Estimates, from a fitted model

Columns: ML-estimated band gap [eV]; ML-estimated static dielectric constant; ML-estimated formation enthalpy per atom [eV per atom]; ML-estimated linear thermal expansion coefficient [10⁻⁶/K]; ML-estimated Young's modulus [gigapascals]
Sb0.5Au0.5SeI, 1.31 17.4 -0.18 23 24
K3Nb2LiSe11, 1.69 9.8 -0.9 29 25
ordered Ag2Se0.5S0.5, 0.58 18.7 -0.13 20 37
K3Pr3ErIn3S12, 2.66 13.4 -1.7 15 49
Cd2GaAgO4, 1.82 9.8 -1.3 4.3 58
Nb2FeSe2S4, 0.82 17.9 -0.9 12 70
ordered Cd0.2Zn0.8Se0.8S0.2 (Imm2), 2.51 9.2 -0.9 7.7 71
Rb0.8Cs0.2HoS4, 2.50 9.3 -1.4 19 54
Tl2Zn2S3, 2.19 24.9 -0.67 16 43
Cs0.01Rb0.99Tl0.9Cl3, 2.52 10.2 -1.5 31 18
Na8SiW2O12, 3.96 9.3 -2.3 21 77
RbDy2AgS4, 2.29 12.7 -1.8 14 72
Pr3Ga5O12, 4.29 13.6 -2.9 8 200
TaAsO5, 4.28 13.4 -2.3 2.1 120
RbAg0.05Na4.95P2S8, 3.43 8.6 -1.1 31 26
CaV2Co2O8 (I41/acd), 1.80 10.3 -2.3 10 110
Sr3NaTi2O6, 1.31 16.5 -3.0 14 170
Sr2GdInSe5, 2.26 14.9 -1.8 13 58
Tl2SCl6, 2.61 12.1 -0.68 34 23
AgCd0.96Hg0.04AsS3, 2.11 13.7 -0.33 12 39
Hf0.1Ti0.9S3, 1.07 13.3 -1.3 14 66
Rb0.5Cs0.5LuS2, 3.82 10.6 -2.1 15 73
Cr0.4Ga1.6CuAgSe4, 1.46 10.7 -0.52 7.7 58
Hg2Ge0.99Sn0.01Se4, 1.17 18.0 -0.29 10 45
Ba3Fe2F12, 3.69 9.8 -3.4 16 60
GaAs4Te7, 0.61 137 -0.12 18 52
Co3AgNO6, 2.27 9.6 -0.9 16 80
ZrH8Ti4Se2Cl2, 1.05 13.4 -0.8 15 100
Ga10Pb6S21, 2.40 26.0 -0.77 12 51
Na2Pt(NO3)6, 2.86 5.2 -0.54 34 26
BaGe0.15Sn3.85S5, 1.67 27.7 -0.9 16 45
GeS1.4O0.6, 3.60 7.5 -0.8 9 43